crystal & symmetry & system & functional & remark & transition level above valence band (+1/0) [eV] \\
\hline
AgInS2 & I-42d & Br on S's site & ML-HSE06 hybrid DFT & further charges may be stable & 1.47 \\
tetragonal gadolinium orthoniobate & No. 88 & Zr_Gd center & ML-r2SCAN with HSE06 band edges & further charges may be stable & 4.45 \\
monoclinic O4PbPd & No. 12 & v_Pd center & ML-HSE06 hybrid DFT & further charges may be stable & 1.19 \\
monoclinic N2Te & No. 15 & Br_Te center & ML-DD-RSH-CAM & further charges may be stable & 1.32 \\
Ca3SiO & Pnma & Mo on Si's site & ML-DD-RSH-CAM & further charges may be stable & 0.12 \\
YNiSb & F-43m & Te on Sb's site & ML-r2SCAN with HSE06 band edges & further charges may be stable & 0.38 \\
tetragonal Be4Te5Zn & No. 82 & Zr_Zn center & ML-r2SCAN with HSE06 band edges & further charges may be stable & 1.20 \\
tetragonal Ba4Bi2O & No. 107 & Gd_Ba center & ML-HSE06 hybrid DFT & further charges may be stable; 4f levels left out & 1.06 \\
tetragonal BeHg4Se5 & No. 82 & H_i center & ML-DD-RSH-CAM & further charges may be stable & 0.78 \\
cubic strontium monosulfide & No. 225 & La_Sr center & ML-r2SCAN+rVV10 with HSE06 band edges & further charges may be stable & 3.41 \\
orthorhombic F2GeO4Rh2 & No. 62 & v_F center & ML-DD-RSH-CAM & further charges may be stable & 2.29 \\
trigonal elemental sulfur & No. 152 & As_S center & ML-HSE06 hybrid DFT & further charges may be stable & 0.38 \\